Within ML-DFT (r2SCAN), Mg₈ScIn₈Pt₃ [#194] is found to have an estimated band gap of 0.00 eV.

amorphous Ta81Ge11Ni8 oxide was studied in ML-r²SCAN with HSE06's shift (remark: a learned potential made the glass; this method failed a lab check), where its estimated E_Tauc equals 4.68 eV.

C7H7LaN2O8 [P-1] was studied in ML-r²SCAN+rVV10, where its estimated band gap equals 3.32 eV.

glassy Sn₀.₄In₀.₃₉Si₀.₂₁Ox was studied in ML-r²SCAN+rVV10 (remark: a learned potential made the glass), where its per-atom formation energy equals -2.01 eV/atom.

Be₁₀B₃As₃Se₅S₅ [#156] was studied in ML-DFT (r2SCAN), where its low-frequency dielectric constant equals 7.7.

The point defect N(O) in SrLa₂Al₂O₇ [#139] was studied in ML-hybrid DFT (HSE06) (remark: further charges may be stable), where its transition level ε(-1/0) measured from the VBM equals 1.84 eV.

Mn₂Ni₂SbTe [#139] was studied in ML-DFT (r2SCAN), where its plasma frequency ωp equals 3.68 eV.

Within ML-r²SCAN+rVV10, glassy niobium tantalum oxide (Ta/(Nb+Ta) = 0.32) (remark: a learned potential made the glass) is found to have a per-atom formation energy of -2.89 eV/atom.